formula; space group; system; method; result
Sc₄NiZn₃; P4/mmm; (001) face; ML-BEEF-vdW, on RPBE's structures; adsorption energy of H by BEEF-vdW -0.6 eV
B₂Ge₂O₇; C2/c; (110) face; an ML model of the study of adsorption in HSE06 (starting from r2SCAN's structures); adsorption energy of CO by HSE06 -0.4 eV
MnMo; Cmmm; (221) face; an ML model of the study of adsorption in HSE06 (starting from r2SCAN's structures); adsorption energy of OH by HSE06 -1.4 eV
BaTb₂O₄; P2₁/m; (021) face; ML-r2SCAN meta-GGA; adsorption energy of H by r2SCAN 0.6 eV
ZrNi; Cmcm; (010) face; ML-RPBE; adsorption energy of N by RPBE -1.3 eV
Na2Nb3P; R-3m; (02-21) surface; ML-RPBE; adsorption energy of OH by RPBE -1.7 eV
Ta₂Pd₃; I4/mmm; (001) face; ML-RPBE; adsorption energy of O by RPBE 0.6 eV
Yb2FeS4; Fd-3m; (311) surface; ML-RPBE; adsorption energy of CH3 by RPBE 0.5 eV
Nb₂RuIrAu₂; P2/m; (101) face; ML-RPBE; adsorption energy of CO by RPBE -1.6 eV
Sr2Be2Si15; R3; (11-23) surface; ML-RPBE; adsorption energy of H by RPBE -0.7 eV
Au; Fm-3m; (111) surface; ML-RPBE; adsorption energy of H by RPBE 0.3 eV
Be₇NbAs₃Pd₆; P2₁/m; (001) face; ML-RPBE; adsorption energy of CO by RPBE -0.7 eV